Predictions of a model fitted to DFT (not first-principles results):

With ML-r2SCAN, we obtain for Al8Zn7P2Ru4 in Immm a K0 of 136 GPa.

Calculations on Si46Pt3Au3 in I4/mmm with ML-r2SCAN yield a K0 of 106 GPa.

With ML-r2SCAN, we obtain for Nb3AlBi12O28 in P1 a K0 of 77 GPa.

With ML-r2SCAN, we obtain for Ag3BePt6Rh2 in Cmmm a K0 of 205 GPa.

With ML-r2SCAN, we obtain for InMgSiN3 in P61 a K0 of 165 GPa.

Calculations on Al3Rh2IrSm3 in P-62m with ML-r2SCAN yield a K0 of 111 GPa.

With ML-r²SCAN+rVV10, we obtain for AuIn4S3 in P-3m1 a K0 of 43.8 GPa.

With ML-r²SCAN+rVV10, we obtain for PtNa2Te2 in Cmc21 a K0 of 31.9 GPa.